ML-r²SCAN+rVV10 gives C18H48Ge5 (No. 146) a hole mass (in the ab plane) of 18 m_e.
ML-r²SCAN+U gives NaMnInF6 (P42nm) a hole mass (in the ab plane) of 8 m_e.
ML-r2SCAN predicts that Bi18MoO36Te2 (No. 148) has a hole mass (in the ab plane) of 4 m_e.
ML-r2SCAN gives O4ReSr (No. 88) a hole mass (in the ab plane) of 9 m_e.
ML-r²SCAN+U gives MnO6Tl2W (No. 146) a hole mass (in the ab plane) of 2.5 m_e.
ML-r²SCAN+U predicts that BaO6PTa (No. 149) has a hole mass (in the ab plane) of 2.5 m_e.
ML-r2SCAN predicts that IKO6V2 (No. 146) has a hole mass (in the ab plane) of 4 m_e.
ML-r²SCAN+U predicts that FeAlTeSe6 (P-31c) has a hole mass (in the ab plane) of 0.8 m_e.
ML-r2SCAN gives B3O6Sc (No. 148) a hole mass (in the ab plane) of 2.7 m_e.
ML-r²SCAN+U gives Gd2Ni2O5 (No. 123) a hole mass (in the ab plane) of 1.0 m_e.
ML-r2SCAN gives C2CuNaO10Sn4 (No. 121) a hole mass (in the ab plane) of 8 m_e.
ML-r2SCAN gives Ba3Ge2HfO9 (No. 164) a hole mass (in the ab plane) of 1.9 m_e.
ML-r²SCAN+U gives CeNi(BSe3)2 (R-3) a hole mass (in the ab plane) of 0.9 m_e.
ML-r²SCAN+rVV10 predicts that Ca2Cs3F7 (No. 139) has a hole mass (in the ab plane) of 8 m_e.
ML-r²SCAN+U+rVV10 predicts that TlMo3Br3Cl4 (P-31c) has a hole mass (in the ab plane) of 6 m_e.
ML-r2SCAN predicts that Al12O19Zn (No. 186) has a hole mass (in the ab plane) of 5 m_e.
ML-r2SCAN predicts that K4TlBr5 (I4) has a hole mass (in the ab plane) of 4 m_e.
ML-r²SCAN+U predicts that barium cobalt tantalate (No. 164) has a hole mass (in the ab plane) of 3 m_e.
ML-r²SCAN+rVV10 gives MgIn2SnAs4 (I-42m) a hole mass (in the ab plane) of 0.5 m_e.
ML-r²SCAN+rVV10 predicts that Cd2Cl8Cs3K (No. 164) has a hole mass (in the ab plane) of 5 m_e.
ML-r2SCAN gives K3PbF7 (P4/mbm) a hole mass (in the ab plane) of 7 m_e.
ML-r2SCAN gives magnesium hexafluorotitanate (No. 148) a hole mass (in the ab plane) of 10 m_e.
ML-r2SCAN predicts that Ca3ZnTa2O9 (P63/mmc) has a hole mass (in the ab plane) of 1.5 m_e.
ML-r²SCAN+U predicts that O9Pd2Sr3Ti (No. 164) has a hole mass (in the ab plane) of 2.7 m_e.
ML-r2SCAN gives AgIn(MoO4)2 (P-31m) a hole mass (in the ab plane) of 11 m_e.
ML-r²SCAN+rVV10 predicts that As2BaSr2 (No. 164) has a hole mass (in the ab plane) of 2.8 m_e.
ML-r2SCAN gives S3SnZn (No. 140) a hole mass (in the ab plane) of 1.2 m_e.
ML-r²SCAN+rVV10 predicts that Se3Te3Y4 (No. 160) has a hole mass (in the ab plane) of 0.6 m_e.
ML-r2SCAN gives CdCl6Cu3F2 (No. 141) a hole mass (in the ab plane) of 3 m_e.
ML-r²SCAN+rVV10 predicts that Br6NaV (No. 148) has a hole mass (in the ab plane) of 2.1 m_e.
ML-r2SCAN gives Ag4F12LaV (No. 123) a hole mass (in the ab plane) of 5 m_e.
ML-r²SCAN+rVV10 gives As2BaCa2 (No. 139) a hole mass (in the ab plane) of 2.1 m_e.